Calculated results with some random noise added

approximate HSE06 gives a Lu–Zr defect pair (Lu_Hf–Zr_Hf) in monoclinic HfO2 an acceptor level (0/−) above E_v of 0.24 eV.